Surrogate-model predictions

Task: estimate the ML-predicted HSE06 result for the Na_Be-V_Be pair in alpha-BeO (remark: shallow levels aren't counted).
Answer: thermodynamic -2/-3 level above the valence band 3.67 eV